A fitted model's guesses for real and hypothetical materials (not first-principles results):

Calculations on the a-HfO2/Rh3Sn interface with ML-r2SCAN (remark: a learned potential made the glass; this method failed a lab check) yield an effective work function of 4.52 eV.
Calculations on the a-Al2O3/OsW interface with ML-r2SCAN (remark: a learned potential made the glass; this method failed a lab check) yield an effective work function of 4.28 eV.
With ML-r2SCAN, we obtain for crystalline TaZrN2 on amorphous HfO2 (remark: a learned potential made the glass; this method failed a lab check) an effective work function of 4.29 eV.
Calculations on the a-Al2O3/Ru3Pb interface with ML-r2SCAN (remark: a learned potential made the glass; this method failed a lab check) yield an effective work function of 4.33 eV.
With ML-r2SCAN, we obtain for crystalline Hf3VN4 on amorphous ZrO2 (remark: a learned potential made the glass; this method failed a lab check) an effective work function of 3.50 eV.
Calculations on Ca3Ir on amorphous SiO2 with ML-r2SCAN (remark: a learned potential made the glass; this method failed a lab check) yield an effective work function of 2.98 eV.
With ML-r2SCAN, we obtain for the a-HfO2/AlPb interface, interfacial oxygen 7 nm⁻² (remark: a learned potential made the glass; this method failed a lab check) an effective work function of 3.96 eV.
Calculations on the a-ZrO2/Cr3Rh interface, interfacial oxygen 2 nm⁻² with ML-r2SCAN (remark: a learned potential made the glass; this method failed a lab check) yield an effective work function of 4.26 eV.
With ML-r2SCAN, we obtain for largely disordered AlPt on amorphous SiO2 (remark: a learned potential made the glass; this method failed a lab check) an effective work function of 4.13 eV.
With ML-r2SCAN, we obtain for crystalline Sc3NbN4 on amorphous Al2O3 (remark: a learned potential made the glass; this method failed a lab check) an effective work function of 3.30 eV.
With ML-r2SCAN, we obtain for the a-Al2O3/crystalline Ta3AlC4 interface, interfacial oxygen 2 nm⁻² (remark: a learned potential made the glass; this method failed a lab check) an effective work function of 4.57 eV.
With ML-r2SCAN, we obtain for the a-HfO2/Ti3Ru interface, interfacial oxygen 4.5 nm⁻² (remark: a learned potential made the glass; this method failed a lab check) an effective work function of 3.68 eV.
Calculations on the a-HfO2/crystalline Ti3TaC4 interface, interfacial oxygen 4.5 nm⁻² with ML-r2SCAN (remark: a learned potential made the glass; this method failed a lab check) yield an effective work function of 3.67 eV.
With ML-r2SCAN, we obtain for the a-ZrO2/crystalline Nb3HfN4 interface, interfacial oxygen 4.5 nm⁻² (remark: a learned potential made the glass; this method failed a lab check) an effective work function of 4.56 eV.
Calculations on the a-ZrO2/CrRe3 interface with ML-r2SCAN (remark: a learned potential made the glass; this method failed a lab check) yield an effective work function of 4.21 eV.
Calculations on W3Co on amorphous HfO2 with ML-r2SCAN (remark: a learned potential made the glass; this method failed a lab check) yield an effective work function of 3.95 eV.